Values estimated by a neural network for possibly hypothetical materials (not calculations)

When NiSi₂(110) deposited on La₂SiO₅(010) is calculated with ML-r2SCAN+rVV10 with HSE06 band edges (remark: this method failed a lab check), the Φ_Bn is 2.63 eV. We ran ML-r2SCAN+rVV10 with HSE06 band edges on HgIn(11-20) deposited on KO(010) (remark: this method failed a lab check) and found that its Φ_Bn is 2.53 eV. We ran ML-r2SCAN+rVV10 with HSE06 band edges on SrAg₅(10-10) deposited on GeAsSe(001) (remark: this method failed a lab check) and found that its Φ_Bn is 0.89 eV. We ran ML-r2SCAN+rVV10 with HSE06 band edges on Sr(0001) deposited on AgInO₂(01-12) (remark: this method failed a lab check) and found that its Φ_Bn is -0.33 eV. We ran ML-r2SCAN+rVV10 with HSE06 band edges on MoP(10-10) deposited on LiH(100) (remark: this method failed a lab check) and found that its Φ_Bn is 3.23 eV. We ran ML-r2SCAN+rVV10 with HSE06 band edges on Sn(110) deposited on GeSb₂Te₄(0001) (remark: this method failed a lab check) and found that its Φ_Bn is 0.02 eV. When Ni₃Se₂(10-11) deposited on B₆As(0001), lattice match 2 is calculated with ML-r2SCAN+rVV10 with HSE06 band edges (remark: this method failed a lab check), the Φ_Bn is 1.46 eV. When Pnma Ni2Si(101) on P-4m2 InGaAs2(100) [zincblende (110)] is calculated with ML-r2SCAN+rVV10 with HSE06 band edges (remark: this method failed a lab check), the Φ_Bn is -0.03 eV. When Cu(100) deposited on In₄Sn₃O₁₂(001) is calculated with ML-r2SCAN+rVV10 with HSE06 band edges (remark: this method failed a lab check), the Φ_Bn is -0.24 eV. When hexagonal Co(10-11) deposited on tetragonal PbTiO₃(100) is calculated with ML-r2SCAN+rVV10 with HSE06 band edges (remark: this method failed a lab check), the Φ_Bn is 0.61 eV. When AuSn₄(110) deposited on Ba₃P₂O₈(01-15) is calculated with ML-r2SCAN+rVV10 with HSE06 band edges (remark: this method failed a lab check), the Φ_Bn is 3.18 eV. When P4/mmm MnAl(001) on Amm2 KNbO3(100), fit 2 is calculated with ML-r2SCAN+rVV10 with HSE06 band edges (remark: this method failed a lab check), the Φ_Bn is 0.02 eV. We ran ML-r2SCAN+rVV10 with HSE06 band edges on I4/mcm CuAl2(101) on R-3c FeBO3(10-14) (remark: this method failed a lab check) and found that its Φ_Bn is 1.01 eV. When Hf₅Te₄(110) deposited on Gd₃NbO₇(010) is calculated with ML-r2SCAN+rVV10 with HSE06 band edges (remark: this method failed a lab check; 4f levels left out), the Φ_Bn is 0.75 eV. When PtGe(011) deposited on Te(10-10), lattice match 2 is calculated with ML-r2SCAN+rVV10 with HSE06 band edges (remark: this method failed a lab check), the Φ_Bn is 0.25 eV. When Fm-3m NbN(100) on Pnma BaSi2O5(100), fit 2 is calculated with ML-r2SCAN+rVV10 with HSE06 band edges (remark: this method failed a lab check), the Φ_Bn is 2.15 eV. We ran ML-r2SCAN+rVV10 with HSE06 band edges on Pnma TiSi(001) on F-43m GaSb(110) (remark: this method failed a lab check) and found that its Φ_Bn is 0.42 eV. When Cu(100) deposited on Mg₂PN₃(100) is calculated with ML-r2SCAN+rVV10 with HSE06 band edges (remark: this method failed a lab check), the Φ_Bn is 3.23 eV. When Pm(0001) deposited on KSmS₂(10-14) is calculated with ML-r2SCAN+rVV10 with HSE06 band edges (remark: this method failed a lab check; 4f levels left out), the Φ_Bn is 0.26 eV. We ran ML-r2SCAN+rVV10 with HSE06 band edges on Cu₃Ge(100) deposited on Ba₂ZrS₄(001) (remark: this method failed a lab check) and found that its Φ_Bn is -0.51 eV. When TiSi₂(001) (Fddd) deposited on AlP(110) is calculated with ML-r2SCAN+rVV10 with HSE06 band edges (remark: this method failed a lab check), the Φ_Bn is 0.75 eV. We ran ML-r2SCAN+rVV10 with HSE06 band edges on Hf₃Ge(100) deposited on SiC₂N₄(100) (remark: this method failed a lab check) and found that its Φ_Bn is 2.50 eV. When HfSi(110) deposited on BiNbO₄(010) is calculated with ML-r2SCAN+rVV10 with HSE06 band edges (remark: this method failed a lab check), the Φ_Bn is 1.02 eV. We ran ML-r2SCAN+rVV10 with HSE06 band edges on YP(100) deposited on HfS₂(0001) (remark: this method failed a lab check) and found that its Φ_Bn is 0.22 eV. We ran ML-r2SCAN+rVV10 with HSE06 band edges on Pd₂Si(0001) deposited on ZnSb(010) (remark: this method failed a lab check) and found that its Φ_Bn is 0.62 eV. We ran ML-r2SCAN+rVV10 with HSE06 band edges on Ta₅N₆(10-10) deposited on CaO(100) (remark: this method failed a lab check) and found that its Φ_Bn is 1.13 eV. When MoSi₂(101) deposited on LiC(011) is calculated with ML-r2SCAN+rVV10 with HSE06 band edges (remark: this method failed a lab check), the Φ_Bn is 1.11 eV. We ran ML-r2SCAN+rVV10 with HSE06 band edges on WC(11-20) deposited on Sb₂S₃(100) (remark: this method failed a lab check) and found that its Φ_Bn is 0.91 eV. When Ta₂Si(101) deposited on Rb₂HgO₂(001) is calculated with ML-r2SCAN+rVV10 with HSE06 band edges (remark: this method failed a lab check), the Φ_Bn is 0.73 eV. When P63/mmc Cr2AlC(0001) on Fm-3m CaF2(110) is calculated with ML-r2SCAN+rVV10 with HSE06 band edges (remark: this method failed a lab check), the Φ_Bn is 2.83 eV. We ran ML-r2SCAN+rVV10 with HSE06 band edges on LaS(100) deposited on CaPtF₆(11-20) (remark: this method failed a lab check) and found that its Φ_Bn is 1.05 eV. When Ni₃Sn₄(100) deposited on AlInP₂(100) [zincblende (110)] is calculated with ML-r2SCAN+rVV10 with HSE06 band edges (remark: this method failed a lab check), the Φ_Bn is 1.18 eV.